Machine-learning estimates, not calculations

compound & case & theory & remark & energy of the -3/-5 transition below the conduction band bottom [eV] \\
\hline
ferroelectric orthorhombic HfO2 & complex of Li on the Hf site and interstitial C & estimated HSE06 & shallow levels aren't counted & 1.5 \\